These calculated values have been blurred a little, so none is exact

crystal & space group & case & functional & remark & result \\
\hline
HfZrO4 & Pc & Ga in place of one Hf atom next to an Y_Zr substitution, an ordered alloy & approximate HSE06 & - & association energy for Ga_Hf(0) + Y_Zr(0) → Ga_Hf–Y_Zr(0) 1.08 eV \\
polar orthorhombic HfO2 & - & complex of N in place of one O atom and Ti substituting for Hf & approximate HSE06 & - & binding energy for N_O(+3) + Ti_Hf(0) → N_O–Ti_Hf(+3) 1.29 eV \\
α-quartz SiO2 & - & As at a site normally held by Si paired with substitutional C on the Si site at nearest-neighbour distance & approximate HSE06 & - & binding energy for all-neutral constituents 0.74 eV \\
Si-I & - & Bi on Si's site next to interstitial H & approximate HSE06 & - & binding energy (positive if they attract) (between neutral defects) 2.23 eV \\
MoS2 & P63/mmc & mobile interstitial As with charge +1, bulk 2H, unpaired electrons: 2 & approximate r2SCAN & r2SCAN's barrier changed by -0.21 eV from the smaller supercell to the larger, so it may not be converged in the cell's size; If the spin changes on the way, to 0 unpaired electrons, the barrier in r2SCAN could be as low as 0.26 eV; If the spin changes on the way, to 0 unpaired electrons, the barrier in HSE06 could be as low as 0.18 eV & rate-limiting migration barrier (within the (0 0 1) plane) 0.14 eV \\
baddeleyite (ZrO2) & - & Ta on Zr's site next to a vacancy of O & approximate HSE06 & - & ε(+2/+1) − E_V 3.44 eV \\
zircon, ZrSiO4 & - & yttrium substituting for zirconium paired with yttrium in place of one zirconium atom & approximate HSE06 & - & transition level above valence band (0/-1) 0.77 eV \\
4H-SiC & P63mc & O_C-N_i complex & approximate HSE06 & O_C–N_i(+1) can rearrange into a lower defect; O_C–N_i(0) can rearrange into a lower defect; O_C–N_i can rearrange into a lower defect & transition level below conduction band (+1/0) 0.88 eV \\
sinoite (Si2N2O) & - & V_O-V_O complex & approximate HSE06 & - & energy of the -1/-2 transition below the conduction band bottom 0.98 eV \\
GaN & - & F substituting N and migrating via a N vacancy [+3], wurtzite & approximate HSE06 & The guest and the vacancy have formal charges of one sign, so they may repel, and be kept together only by the definition & kinetic barrier to long-range diffusion (within the (0 0 1) plane) 3.53 eV \\
wurtzite AlN & - & single N vacancy directly beside O substituting for N & approximate HSE06 & - & binding energy with the Fermi level at the conduction band's bottom 1.25 eV \\
β-Si3N4 & - & Si-on-N substitution directly beside Ge occupying one Si site & approximate HSE06 & some electrons of Ge_Si–Si_N(-3) may be the host's own; Ge_Si–Si_N can rearrange into a lower defect & thermodynamic charge transition level (-1/-3) from the valence band 4.97 eV \\
α-Al2O3 & R-3c & La_Al-Zr_Al pair & approximate HSE06 & - & binding energy (positive if they attract) (La_Al(0) + Zr_Al(+1) → La_Al–Zr_Al(+1)) 0.08 eV \\
rutile GeO2 & - & first-neighbour pair formed by a single As atom replacing Ge and Si on the Ge sublattice & approximate HSE06 & - & reaction energy gain for As_Ge(-1) + Si_Ge(0) → As_Ge–Si_Ge(-1) 0.46 eV \\
germanium & - & F_i interstitial beside a vacancy on the germanium site & approximate HSE06 & - & transition level for -1/-2 relative to the VBM 0.58 eV \\
GaAs & - & Y on the Ga site paired with a Ga vacancy carrying total charge -3, zinc-blende & approximate r2SCAN & - & migration energy (in all three dimensions) 2.03 eV \\
rock-salt MgO & - & complex of fluorine replacing an oxygen atom and a hydrogen interstitial & approximate HSE06 & - & complex binding energy for total charge +2 -0.42 eV \\
crystalline InGaZnO4, with Ga and Zn ordered in rows & - & vacant In site & approximate HSE06 & the host may rearrange around v_In(0) & ε(0/-2) measured down from the conduction band edge 1.53 eV \\
β-Ga2O3 & - & N on O's site next to a vacancy of Ga & approximate HSE06 & N_O–v_Ga can rearrange into a lower defect; v_Ga(+1) can rearrange into a lower defect; the host may rearrange around v_Ga(+1); v_Ga can rearrange into a lower defect & binding energy (attraction positive) for N_O(+3) + v_Ga(+1) → N_O–v_Ga(+4) 7.29 eV \\
hafnon (HfSiO4) & - & V_Hf vacancy & approximate HSE06 & v_Hf(-4) may not be converged & location of ε(-2/-4) above the valence band edge 1.83 eV \\
h-BN & P63/mmc & first-neighbour pair formed by one Si atom in place of a host B atom and Mg at a site normally held by B & approximate HSE06 & the host may rearrange around Mg_B–Si_B(-2) & pair binding energy (Mg_B(-1) + Si_B(-1) → Mg_B–Si_B(-2)) 1.03 eV \\
zinc-blende GaP & F-43m & O on the P site next to O at a P site & approximate HSE06 & the host may rearrange around O_P–O_P(0) & binding energy in the neutral charge state 1.92 eV \\
bixbyite Y2O3 & - & germanium in place of one yttrium atom paired with zirconium in place of one yttrium atom & approximate HSE06 & - & binding energy with the Fermi level at mid-gap 0.05 eV \\